Estimates, from a fitted model

For each compound: ML-estimated Debye temperature Θ_D [kelvin]; ML-estimated thermal conductivity λ [W/(m K)]; ML-estimated formation enthalpy [eV/atom]
TaPtGe | 253 5.6 -0.51
Tb2Ce2O7 | 425 5.1 -3.82
Yb2Co3Si5 | 413 8 -0.68
Li4Zr5MnO14 | 576 3.0 -3.16
elemental fluorine (F) (P63/mmc, #194) | 156 2.5 -0.22
Br3Nd3O7Te2 | 240 1.2 -2.48
Mg2PdIr5B2 | 320 35 -0.41
Pt0.9603Fe0.0097S2 | 249 62 -0.37
La6AlN3O6 | 370 2.1 -2.98
Se15Rh17 | 308 9 -0.38
EuCo2C2 (I4/mmm, #139) | 362 11 -0.24
Y0.2Fe0.8 (P63/mmc, #194) | 364 14 -0.07
K2Sm2Al3Ag3Se10 | 204 0.56 -1.26
Sr2Ca5CdSe7S | 275 1.6 -2.07
AuCr3B4 (P63/m, #176) | 636 18 -0.30
Cr0.99Fe0.01O2 | 721 12 -2.08